Surrogate-model predictions

estimated r²SCAN+rVV10 predicts that Al(001) on MoO2(010) (tugarinovite structure) (remark: this method has passed no lab check, and failed one on pairs that react) has a work of interfacial separation per unit area of 2.64 J m-2.
estimated r²SCAN+rVV10 gives P63/mmc strontium(0001)/P63mc Ru7B3(0001) an interface separation energy of 2.81 J m-2.
estimated r²SCAN+rVV10 gives Fm-3m silver(100)/P4/mmm NbIr(101) an interface separation energy of 2.73 J m-2.
estimated r²SCAN+rVV10 predicts that Pm-3m lanthanum hexaboride (111)/Fd-3m NdMg2(111) has an interface separation energy of 2.16 J m-2.